an ML model of the study of a defect (r²SCAN+rVV10, against HSE06's band edges) predicts that interstitial Si in KNaCdTe2 [Cmc21] (remark: further charges may be stable) has a mid-gap defect formation energy in the most favourable chemical-potential limit of 2.40 eV.